Task: estimate the ML-r2SCAN+rVV10 result for TaCdNiClF16 (Cc, #9).
Answer: estimated band gap 1.80 eV

Task: estimate the ML-r²SCAN result for crystalline Au3V/a-HfO2 (remark: a learned potential made the glass; this method failed a lab check).
Answer: effective gate work function φ_m,eff 4.55 eV

Task: estimate the ML-HSE06 + SOC result for the InxGa1−xP (x = 0.5)/In0.4375Al0.5Ga0.0625P heterojunction on Zn0.625Cd0.375Se(001) (remark: this method failed a lab check).
Answer: VBO (In0.5Ga0.5P − In0.4375Al0.5Ga0.0625P) 0.25 eV

Task: estimate the ML-r²SCAN result for Ti2Cr3Co (R-3m, #166).
Answer: intraband plasma frequency 3.84 eV

Q: What does ML-r²SCAN give for Rh4Pt2Sn2B (I4/mmm, #139)?
A: The shear modulus is 71 GPa.

Task: estimate the ML-r2SCAN+rVV10 with HSE06 band edges result for Al(111) in contact with TiO2-terminated cubic perovskite-type SrTiO3(001).
Answer: n-SBH 0.06 eV

Q: What does ML-r²SCAN give for a (10-10) slab of SrAsGe (P63/mmc, #194)?
A: The E_surf is 0.47 J/m^2.

Q: What does ML-r2SCAN+rVV10 give for Hf41S37Ge22 glass (remark: a learned potential made the glass)?
A: The density is 9.01 g cm⁻³.

Q: What does ML-r²SCAN give for Se53Ge37Ga10 glass (remark: a learned potential made the glass)?
A: The static k value is 18.4.

Task: estimate the ML-r2SCAN+rVV10 result for Hf4In2ScN2 (P-43m).
Answer: estimated band gap 0.00 eV

Q: What does ML-r2SCAN+rVV10 give for RbAgPbSe2 (C2/m, #12)?
A: The formation energy from the elements is -0.70 eV atom⁻¹.

Task: estimate the ML-HSE result for Ba2CaTe3 (P-3m1, #164).
Answer: estimated band gap 2.15 eV

Task: estimate the ML-r²SCAN result for amorphous Ge23Se30Te47 (remark: a learned potential made the glass).
Answer: static k value 16.6

Q: What does ML-HSE give for SiO2-La2O3-TiO2-MgO glass (molar ratio 80.9:6.4:9.6:3.2) (remark: a learned potential made the glass)?
A: The estimated E_g including tail states is 4.90 eV.

Q: What does ML-r2SCAN+rVV10 give for two-layer As2SO6 (remark: this method failed a lab check)?
A: The ideal work of separation is 0.315 J/m^2.

Q: What does ML-r²SCAN give for DyNiCuSi2 (P4/nmm, #129)?
A: The formation energy from the elements is -0.75 eV atom⁻¹.

Task: estimate the ML-r²SCAN result for YTaO4 (C2/c).
Answer: bulk modulus 160 GPa

Task: estimate the ML-r²SCAN result for Mo3Sb7 (Im-3m).
Answer: ρ(300 K) 278 μΩ-cm

Task: estimate the ML-r2SCAN+rVV10 result for the (110) surface of AlPH6 (Pmn21).
Answer: IP 6.54 eV

Q: What does ML-r2SCAN+rVV10 give for amorphous Si41Sn32Sr27 oxide (remark: a learned potential made the glass)?
A: The Young's modulus (Y) is 75 GPa.

Task: estimate the ML-r2SCAN+U+rVV10 result for Rb5Cr3Bi2Br9F6 (P-1).
Answer: formation energy from the elements -1.94 eV atom⁻¹

Q: What does ML-r²SCAN give for Ta2Ti6N7 (C2/m, #12)?
A: The shear modulus is 159 GPa.

Task: estimate the ML model of a learned potential result for Ta2O5-Al2O3-SiO2 glass (molar ratio 36.8:23.2:40).
Answer: density 4.71 g cm⁻³

Task: estimate the ML-r2SCAN+U result for a (201) slab of Ba2MnGe2O7 (P-421m, #113).
Answer: IP 4.29 eV

Task: estimate the ML-r2SCAN with hybrid band edges result for amorphous Hf0.9Al0.1O1.19N0.51 on GaN (remark: a learned potential made the glass; this method failed a lab check).
Answer: electron tunneling barrier 1.17 eV

Task: estimate the ML-r2SCAN+rVV10 result for the (10-14) surface of RaUAs2 (R-3m).
Answer: workfunction 2.99 eV

Q: What does ML-r²SCAN give for the (11-1) surface of NaInTi2O6 (C2/c) (from the bulk band edges)?
A: The IP is 7.14 eV.

Task: estimate the ML-r²SCAN result for SrCoH5 (Pnma).
Answer: average electron effective mass 1.30 mₑ

Q: What does ML-HSEsol give for ScInTe3 (P3m1, #156)?
A: The estimated band gap is 0.97 eV.

Q: What does ML-r²SCAN give for CeCu9Ag2Pd20Au6 (F-43m, #216)?
A: The formation energy from the elements is -0.17 eV atom⁻¹.

Q: What does ML-HSE give for Nb on Si's site in La2CaSiO6 (P21/c) (remark: further charges may be stable)?
A: The (+1/0) defect level above the top of the valence band is 3.99 eV.

Task: estimate the ML-r2SCAN+rVV10 result for C4H8ClN5 (P-1, #2).
Answer: hole effective mass m_p* 7.8 mₑ